A fitted model's guesses for real and hypothetical materials (not first-principles results).

ML-r²SCAN predicts that the (101) surface of Li2P3C (Cmcm) has an E_surf of 0.35 J m⁻². ML-r²SCAN gives the (001) Zr₃O₂ surface (Immm, #71) an E_surf of 1.58 J m⁻².